Rough figures, taken from calculations and perturbed at random

{"compound": "beta-Ga2O3", "system": "interstitial H complexed with a Ga vacancy defect", "method": "approximate HSE06", "remark": "v_Ga–H_i(+2) can rearrange into a lower defect; the host may rearrange around v_Ga–H_i(+2); v_Ga–H_i can rearrange into a lower defect; v_Ga(+2) can rearrange into a lower defect; the host may rearrange around v_Ga(+2); v_Ga can rearrange into a lower defect", "pairing energy for Fermi level at the host's own trapped hole's level (energy cost of separating the pair) [eV]": 1.1}
{"compound": "alpha-Al2O3", "system": "Al-site Zr complexed with Al-site Hf", "method": "approximate HSE06", "remark": "some electrons of Hf_Al–Zr_Al(-3) may be the host's own", "(2−/3−) thermodynamic transition level above the valence band edge [eV]": 8.17}
{"compound": "monoclinic HfO2", "space_group": "P21/c, #14", "system": "Hf-site Sn complexed with O-site S", "method": "approximate HSE06", "remark": "a level of S_O–Sn_Hf may be missing", "(2+/0) thermodynamic transition level above the valence band edge [eV]": 1.5}